# Surrogate-model predictions

Compound & Space group & System & Functional & Remark & Result \\
\hline
GeS & P-421m & - & ML-HSE06 & - & predicted electronic band gap 1.38 eV \\
Cu3NbS4(110)/RbErS2(10-11) heterostructure & - & - & ML-r2SCAN+rVV10 with HSE06 band edges & 4f levels left out & valence band discontinuity ΔEv (positive if higher in Cu3NbS4) 0.53 eV \\
Sr2TcTe4 & #127 & - & ML-r2SCAN & - & shear modulus μ 17.0 GPa \\
interface of Cd0.125Zn0.875Se with ZnS grown on Ge(001) & - & - & ML-HSE06+SOC & this method failed a lab check & valence band discontinuity ΔEv (positive if higher in Zn0.875Cd0.125Se) 0.43 eV \\
CaLu2In4Ag2 & #227 & - & ML-r2SCAN & - & plasma energy 3.05 eV \\
KPrTe2 & #166 & - & ML-r2SCAN+rVV10 & without LO-TO splitting & ω_max(Γ) 149 cm-1 \\
Cs3GdSc2O6 & #12 & (1 3 0) face & ML-r2SCAN & - & surface energy γ 0.39 J/m^2 \\
face-centered cubic Au & - & dilute Mg impurity & ML-r2SCAN & - & dissolution energy from the elemental solute -1.63 eV \\
CaFe(CO3)2 & P-1 & - & ML-r2SCAN+U & without LO-TO splitting & ω_max(Γ) 1441 cm-1 \\
interface of SrSn0.75Zr0.25O3 with Y0.5La0.5LuO3 grown on SrZr0.25Sn0.75O3(001) & - & - & an ML model of a dielectric-dependent hybrid+SOC & this method failed a lab check & valence band discontinuity ΔEv (positive if higher in SrZr0.25Sn0.75O3) -1.18 eV \\
glassy Ge0.46B0.27Si0.17Ti0.1O0.59N0.85 & - & - & ML-r2SCAN & a learned potential made the glass & static dielectric constant 9.4 \\
Hf3Pt7Zr4 & #97 & - & ML-r2SCAN & - & B0 181 GPa \\
bilayer NaHg5Cl11 & - & - & ML-r2SCAN+rVV10 & this method failed a lab check & separation energy per unit area 0.366 J/m^2 \\
CaGaSbPbO & P63/mmc & - & ML-r2SCAN & - & shear modulus μ 27.3 GPa \\
HoNi6Ag24Pb & Pm & (100) surface & ML-r2SCAN & - & surface energy γ 1.03 J/m^2 \\
RuPtAl2 & P4/mmm & (101) surface & ML-r2SCAN & - & surface energy γ 2.32 J/m^2 \\